formula  symmetry  case  functional  result
monoclinic VO2F  No. 13  temperature: 300 K  ML-r2SCAN  isochoric heat capacity 2.53 MJ/(m³ K)
tetragonal Zn3Ga3SiSn  No. 107  -  ML-r2SCAN  permittivity at 633 nm (ε2) 38.6
rhombohedral Sc3In6GeTe13  No. 160  -  ML-r2SCAN+rVV10  reflectance (450 nm) 39.0 %
monoclinic Ca2Ni2PdF12  No. 7  -  ML-r2SCAN  largest longitudinal d 2.4 pC/N
orthorhombic KMn4BeAs4  No. 71  -  ML-HSE06  volume 21.2 Å³ per atom
La3Th2Ni11Ge8  I4/mmm  -  ML-r2SCAN  interband ε2 (1 eV) 25.5
tetragonal Ca5Co2As  No. 140  -  ML-r2SCAN  mean interband ε2 from 800 to 2500 nm 16.8
monoclinic Gd2Re3Bi6  No. 15  -  ML-r2SCAN  spin polarisation of current -1 %
CsCl-type RbF  -  -  ML-r2SCAN  predicted least direct gap slope with log volume -6.80 eV
tetragonal Pd12Au3Ge  No. 83  -  ML-r2SCAN  resistivity times mean free path 11.6 ×10⁻¹⁶ Ω m²
rhombohedral YMgAl2Pt6  No. 166  -  ML-r2SCAN  lowest plasma frequency 3.12 eV
trigonal Cs3Ac(BO3)2  No. 164  -  ML-HSE06  predicted least direct gap with spin-orbit coupling 4.29 eV
orthorhombic Nb2Zr3  No. 63  -  ML-r2SCAN  interband ε2 (1 eV) 54.5
cubic Mo3Al  No. 223  -  ML-r2SCAN  Debye temperature of the mean phonon frequency 446 K
hexagonal PbBi  No. 194  -  ML-r2SCAN  permittivity at 633 nm (ε1) -19.8
tetragonal Y5Lu5Ni2Ge8  No. 131  -  ML-r2SCAN  net moment 0.001 μB per atom